Estimated by a model fitted to DFT

BeO (P63mc), Te migration by the vacancy mechanism, wurtzite, on O's site, paired with a vacancy of O, charge 0 by estimated r2SCAN -> long-range migration barrier 5.31 eV
β-Ga2O3, 1NN complex of the O vacancy with Re at a site normally held by Ga by ML-estimated HSE06 -> neutral-state association energy 0.41 eV
3C-SiC (F-43m), B occupying one C site immediately neighbouring Ga occupying one Si site by ML-predicted HSE06 (remark: shallow levels aren't counted) -> transition level above valence band (0/-1) 1.04 eV
TiO2 (P42/mnm), diffusing Fe interstitials with charge +3, rutile by ML-estimated HSE06 -> migration barrier 1.04 eV
zinc-blende InP, gallium on the indium site paired with a Cr_i interstitial by ML-estimated HSE06 (remark: shallow levels aren't counted) -> energy of the +2/+1 transition below the conduction band bottom 0.92 eV
sinoite (Si2N2O), La_Si-P_Si complex by ML-predicted HSE06 -> Fermi-level-dependent binding energy at the valence band's top 0.1 eV
monoclinic ZrO2, +5 state of the Nb interstitial by ML-estimated r2SCAN -> migration barrier 2.14 eV
bixbyite Sc2O3, Be substituting for Sc next to an extra C atom between lattice sites by ML-HSE06 -> complex binding energy for total charge +1 2.95 eV
CaF2, Pd interstitial with charge +1, fluorite-type by ML-estimated r2SCAN -> activation energy for migration 1.7 eV
InGaZnO4 (P2/m), one O atom in an interstitial position immediately neighbouring the In monovacancy, an ordered alloy by ML-HSE06 (remark: shallow levels aren't counted) -> ε(-1/-2) above the valence band maximum 1.76 eV
2H-WS2, nearest-neighbour configuration of Mo occupying one W site and Mg on the W sublattice by ML-predicted HSE06 (remark: shallow levels aren't counted) -> -1/-2 level relative to the VBM 0.68 eV
monoclinic HfO2, Be_Hf-S_O complex by surrogate HSE06 -> fixed-charge binding energy (q = +6) 4.98 eV
wurtzite ZnO, K_Zn substitutional defect next to the S-on-O substitution by estimated HSE06 -> fixed-charge binding energy (q = -1) -0.1 eV
Hf0.5Zr0.5O2 in hafnia's polar orthorhombic form, with Hf and Zr in alternate (001) planes, Zn at a site normally held by Zr paired with the Ti-on-Hf substitution at nearest-neighbour distance by ML-estimated HSE06 -> binding energy (positive if they attract) (Fermi level at the conduction band's bottom) -0.57 eV
rutile GeO2 (P42/mnm), first-neighbour pair formed by the As_Ge substitutional defect and substitutional Ta on the Ge site by ML-predicted HSE06 -> binding energy (positive if they attract) (Fermi level at the conduction band's bottom) 0.96 eV
h-BN (P63/mmc), Nb on the B sublattice and the Mn_i defect side by side by ML-predicted HSE06 -> stabilization energy of the pair in Nb_B(+2) + Mn_i(+2) → Nb_B–Mn_i(+4) -1.84 eV
rutile SnO2 (P42/mnm), Br on O's site next to Ta on Sn's site by estimated HSE06 (remark: shallow levels aren't counted) -> ε(+4/+2) − E_V 0.02 eV
diamond, Si-on-C substitution in the first coordination shell of the Zn_C substitutional defect by estimated HSE06 (remark: shallow levels aren't counted) -> transition level above valence band (+1/0) 0.11 eV
bixbyite In2O3, Be substituting for In next to substitutional Lu on the In sublattice by ML-HSE06 (remark: shallow levels aren't counted) -> +1/0 ionization level above the VBM 0.9 eV
romarchite (SnO), nearest-neighbour pair of N occupying one O site and Fe on the Sn sublattice by ML-predicted HSE06 (remark: shallow levels aren't counted) -> E(+1/0) − E_VBM 0.13 eV
hexagonal La2O3, one O atom in an interstitial position paired with the Ta-on-La substitution at nearest-neighbour distance by ML-estimated HSE06 -> binding energy of the -3 complex 0.43 eV
wurtzite AlN (P63mc), O on N's site next to Y on Al's site by ML-estimated HSE06 -> binding energy (attraction positive) for O_N(-1) + Y_Al(0) → O_N–Y_Al(-1) 0.95 eV
cubic ZnSe, nearest-neighbour pair of the Se interstitial and the Ge-on-Zn substitution by surrogate HSE06 -> binding energy (positive if they attract) (Ge_Zn(0) + Se_i(0) → Ge_Zn–Se_i(0)) 0.76 eV
zinc-blende GaAs, Ti on Ga's site next to interstitial H by estimated HSE06 -> binding energy in the neutral charge state 1.22 eV